Machine-learning estimates, not calculations

| Formula | Symmetry | Case | Functional | Remark | Result |
|---|---|---|---|---|---|
| polar orthorhombic HfO2 | - | N on O's site next to a vacancy of O | estimated HSE06 | shallow levels aren't counted | +7/+5 level below the conduction band minimum 5.3 eV |
| sapphire (Al2O3) | - | complex of substitutional Cu on the Al site and one Ca atom in place of a host Al atom at nearest-neighbour separation | surrogate HSE06 | shallow levels aren't counted | depth of the -1/-2 level below the CBM 5.97 eV |
| 4H-SiC | P63mc | nearest-neighbour configuration of substitutional Al on the Si site and an interstitial Mn atom | estimated HSE06 | shallow levels aren't counted | transition level below conduction band (+1/0) 1.46 eV |
| wurtzite ZnO | - | single C atom replacing O immediately neighbouring the As-on-O substitution | ML-predicted HSE06 | shallow levels aren't counted | transition level below conduction band (+2/+1) 1.64 eV |
| cubic In2O3 | - | Al on In's site next to Se on O's site | estimated HSE06 | shallow levels aren't counted | transition level below conduction band (+4/+2) 1.72 eV |
| hexagonal GaN | - | Hf occupying one Ga site in the first coordination shell of a single F atom replacing N | ML-HSE06 | shallow levels aren't counted | +3/+1 level below the conduction band minimum 1.31 eV |
| hexagonal La2O3 | - | Sn occupying one La site with interstitial K as its nearest neighbour | ML-predicted HSE06 | shallow levels aren't counted | transition level below conduction band (0/-2) 0.68 eV |
| alpha-quartz SiO2 | - | single Ba atom replacing Si and P on the O sublattice side by side | surrogate HSE06 | shallow levels aren't counted | charge transition level (0/-1) below the conduction band minimum 4.07 eV |
| wurtzite AlN | - | one Ag atom in place of a host Al atom immediately neighbouring substitutional As on the N site | ML-HSE06 | shallow levels aren't counted | ε(0/-1) measured down from the conduction band edge 3.46 eV |
| rutile SnO2 | P42/mnm | calcium substituting for tin paired with substitutional silicon on the tin sublattice | ML-estimated HSE06 | shallow levels aren't counted | transition level below conduction band (0/-1) 1.76 eV |